crystal  symmetry  theory  remark  minimum lattice thermal conductivity [W/(m K)]
Sc3MgCo2  C2/m  ML-r2SCAN  probably metallic, and in good metals electrons carry most of the heat  0.84
Sc3V5MoRu3  #194  ML-r2SCAN  probably metallic, and in good metals electrons carry most of the heat  1.05
CaSO3  #14  ML-r2SCAN  -  1.28
La2Pt2InCu3  #8  ML-r2SCAN  probably metallic, and in good metals electrons carry most of the heat  0.510
La6Ti2S6O7  P21/c  ML-r2SCAN  -  0.85
Ce6GeSe2Y3  C2/m  ML-r2SCAN+rVV10  probably metallic, and in good metals electrons carry most of the heat  0.496
KCuZnTiS4  #40  ML-r2SCAN  -  0.529
Ca3Ga2As  #164  ML-r2SCAN  probably metallic, and in good metals electrons carry most of the heat  0.647
Hf14Sb7Pd2S15  #166  ML-r2SCAN+rVV10  probably metallic, and in good metals electrons carry most of the heat  0.590
ZnNi4Ir2  #12  ML-r2SCAN  probably metallic, and in good metals electrons carry most of the heat  1.10
Zr2Ca3Mg  #65  ML-r2SCAN  probably metallic, and in good metals electrons carry most of the heat  0.541
KInCl2F2  #123  ML-r2SCAN  -  0.598